melt-quenched amorphous In0.55Ga0.39Ge0.06O1.53
functional: ML-r²SCAN+rVV10
remark: a learned potential made the glass
ρ: 6.17 g/cm³

NiCa4O5 (space group R-3m)
functional: ML-HSE06
predicted energy band gap: 4.77 eV